Estimates, from a fitted model

ML-estimated volume per atom [Å³]:
KUF6: 16.7
Sr0.11Zn0.89ThO3: 13.2
ThK2Si3O9: 15.2
USn3Co2: 19.4
UBaSiS2O10: 14.2
U2PdSe4: 23
Mo5U3Na6S27: 24
NpTlB5O11F: 12.6